Surrogate-model predictions

Task: estimate the surrogate r2SCAN+rVV10 result for Pm-3m RuAl(111) on Cmcm YSi(001).
Answer: ideal work of separation (W_sep) 3.9 J m-2

Task: estimate the surrogate r2SCAN+rVV10 result for C2/m Ti8Se3(001) on Pnnm PtGe2(010).
Answer: ideal work of separation (W_sep) 2.46 J m-2

Task: estimate the surrogate r2SCAN+rVV10 result for Fm-3m Pd(111) on Imm2 Cu2SnTe3(101).
Answer: ideal work of separation (W_sep) 2.23 J m-2

Q: What does surrogate r2SCAN+rVV10 give for Sr(111) on Li2CO3(001) (zabuyelite structure) (remark: this method failed a lab check: a work of adhesion's change between two substrates)?
A: The separation work is 0.52 J m-2.

Task: estimate the surrogate r2SCAN+rVV10 result for P-6m2 WC(10-10) on P6222 CrSi2(10-10) (remark: this method failed a lab check: work of separation).
Answer: ideal work of separation (W_sep) 3.79 J m-2

Task: estimate the surrogate r2SCAN+rVV10 result for a rhombohedral CuAlO₂ (01-12)/α-GaGeTe (0001) junction.
Answer: ideal work of separation (W_sep) 0.35 J m-2

Task: estimate the surrogate r2SCAN+rVV10 result for R32 Ni3Se2(11-20) on P21/m TiS3(001) (remark: this method failed a lab check: work of separation).
Answer: ideal work of separation (W_sep) 1.77 J m-2

Task: estimate the surrogate r2SCAN+rVV10 result for a hexagonal Y₅Ge₃ (0001)/hexagonal CaAgP (10-10) junction (remark: this method failed a lab check: work of separation).
Answer: ideal work of separation (W_sep) 2.38 J m-2

Task: estimate the surrogate r2SCAN+rVV10 result for an orthorhombic In₄Se₃ (010)/tetragonal LaOCl (001) junction.
Answer: ideal work of separation (W_sep) 0.27 J m-2

Q: What does surrogate r2SCAN+rVV10 give for a B20 PdGa (100)/hexagonal BaAgSb (10-10) junction (remark: this method failed a lab check: work of separation)?
A: The ideal work of separation (W_sep) is 1.2 J m-2.

Task: estimate the surrogate r2SCAN+rVV10 result for a tetragonal WSi₂ (001)/hexagonal HfB₂ (0001) junction.
Answer: ideal work of separation (W_sep) 4.97 J m-2

Task: estimate the surrogate r2SCAN+rVV10 result for an orthorhombic TiSi (001)/anti-PbCl2-type Cs₂S (101) junction (remark: this method failed a lab check: work of separation).
Answer: ideal work of separation (W_sep) 0.91 J m-2

Q: What does surrogate r2SCAN+rVV10 give for P21/m PbTi3O7(001) on Fm-3m AgCl(100)?
A: The ideal work of separation (W_sep) is 0.6 J m-2.

Q: What does surrogate r2SCAN+rVV10 give for a cubic TiIr₃ (110)/orthorhombic La₂TiO₅ (100) junction (remark: this method failed a lab check: work of separation)?
A: The ideal work of separation (W_sep) is 2.44 J m-2.

Q: What does surrogate r2SCAN+rVV10 give for I4/mcm Ta5Si3(110) on Fm-3m Ar(110) (remark: this method failed a lab check: work of separation)?
A: The ideal work of separation (W_sep) is 0.2 J m-2.

Q: What does surrogate r2SCAN+rVV10 give for a hexagonal Y₅Ge₃ (10-10)/orthorhombic La₄O₄Se₃ (100) junction (remark: this method failed a lab check: work of separation)?
A: The ideal work of separation (W_sep) is 1.9 J m-2.

Q: What does surrogate r2SCAN+rVV10 give for the K (110)/NaF (110) interface (remark: this method failed a lab check: a work of adhesion's change between two substrates)?
A: The separation work is 0.44 J m-2.

Task: estimate the surrogate r2SCAN+rVV10 result for a cubic HoTl (111)/cubic TiIr₃ (111) junction.
Answer: ideal work of separation (W_sep) 3.49 J m-2

Task: estimate the surrogate r2SCAN+rVV10 result for Zr(0001) on ScB2(10−11) (aluminium diboride structure) (remark: this method has passed no lab check, and failed one on pairs that react).
Answer: separation work 3.6 J m-2

Task: estimate the surrogate r2SCAN+rVV10 result for a C15 NdMg₂ (111)/413 MAX phase AlTi₄N₃ (0001) junction.
Answer: ideal work of separation (W_sep) 2.94 J m-2

Task: estimate the surrogate r2SCAN+rVV10 result for P212121 GeF2(011) on Pnma BeAl2O4(010).
Answer: ideal work of separation (W_sep) 1.31 J m-2

Q: What does surrogate r2SCAN+rVV10 give for a hexagonal Zr (0001)/stannite Cu₂CdGeTe₄ (103) junction (remark: this method failed a lab check: work of separation)?
A: The ideal work of separation (W_sep) is 2.64 J m-2.

Q: What does surrogate r2SCAN+rVV10 give for a cubic ZrRh₃ (100)/orthorhombic HfTe₅ (010) junction?
A: The ideal work of separation (W_sep) is 1.71 J m-2.

Q: What does surrogate r2SCAN+rVV10 give for a cubic Rb₂S (110)/zircon-type HfSiO₄ (101) junction?
A: The ideal work of separation (W_sep) is 1.18 J m-2.